silver(I) dicyanamide [No. 11], (10-1) facet / ML-r²SCAN+rVV10 / specific surface energy 0.2 J m-2
Hf2Ir3In2 [No. 166], (10-14) facet / ML-r2SCAN meta-GGA / specific surface energy 1.6 J m-2
Ni2TaSi [No. 225], (110) facet / ML-r2SCAN meta-GGA / specific surface energy 1.6 J m-2
Ba2SnO3 [No. 164], (0001) facet / ML-r2SCAN meta-GGA / specific surface energy 0.3 J m-2
Pd5Pt6In [No. 71], (123) facet / ML-r2SCAN meta-GGA / specific surface energy 1.6 J m-2
In2Ni [No. 12], (10-1) facet / ML-r2SCAN meta-GGA / specific surface energy 0.8 J m-2
In5Ag5Pd4Au6 [P4/mmm], (101) surface / ML-r²SCAN+rVV10 / specific surface energy 1.2 J m-2
Sn3Te2S [P-3m1], (10-10) surface / ML-r²SCAN+rVV10 / specific surface energy 0.4 J m-2
ordered Cs0.5Na0.5ZnAs [No. 164], (11-21) facet / ML-r²SCAN+rVV10 / specific surface energy 0.6 J m-2
zirconium monoboride [No. 63], (001) facet / ML-DFT (PBEsol) / specific surface energy 2.5 J m-2
PtO(NO3)2 [No. 4], (10-1) facet / ML-r²SCAN+rVV10 / specific surface energy 0.3 J m-2
NiPd2Zn [No. 225], (331) facet / ML-r2SCAN meta-GGA / specific surface energy 1.7 J m-2